Hf(0001)/monolayer SnO
functional: ML-r²SCAN+rVV10 with HSE06 band edges
remark: this method failed a lab check
n-SBH: 1.60 eV

K3SrMn4Tl3F24 (space group P-31c, No. 163)
functional: ML-r²SCAN+U
formation energy: -2.79 eV per atom

amorphous Ni36Ti31Al23B10 oxide
functional: ML-r²SCAN
remark: a learned potential made the glass
DC dielectric constant: 14.4

Cs6PdH2 (space group P-3m1, No. 164), (0001)-oriented surface
functional: ML-r²SCAN+rVV10
surface energy: 0.10 J/m^2